A fitted model's guesses for known or invented materials:

With ML-r2SCAN, we obtain for AgZn (Pm-3m) a Debye temperature θ<sub>D</sub> from the average phonon frequency of 212 K.

With ML-r2SCAN, we obtain for tetragonal copper aluminate (I4<sub>1</sub>/amd, tetragonal) a Debye temperature θ<sub>D</sub> from the average phonon frequency of 839 K.

With ML-r2SCAN, we obtain for tetragonal francium calcium hydride Fr<sub>2</sub>CaH<sub>4</sub> (I4/mmm, tetragonal) a Debye temperature θ<sub>D</sub> from the average phonon frequency of 824 K.

With ML-r2SCAN+rVV10, we obtain for MgCaZnAs2 (Cmc21) a Debye temperature θ<sub>D</sub> from the average phonon frequency of 329 K.

Calculations on monoclinic Cs<sub>5</sub>Zn<sub>2</sub>Ge<sub>3</sub>Sb<sub>4</sub>P<sub>3</sub> (C2, monoclinic) with ML-r2SCAN+rVV10 yield a Debye temperature θ<sub>D</sub> from the average phonon frequency of 248 K.

Calculations on triclinic AgCrSiSe<sub>4</sub> (P-1, triclinic) with ML-r2SCAN yield a Debye temperature θ<sub>D</sub> from the average phonon frequency of 337 K.

With ML-r2SCAN, we obtain for SrO3 (Pccn) a Debye temperature θ<sub>D</sub> from the average phonon frequency of 626 K.

With ML-r2SCAN, we obtain for tetragonal magnesium indium telluride (I-4, tetragonal) a Debye temperature θ<sub>D</sub> from the average phonon frequency of 230 K.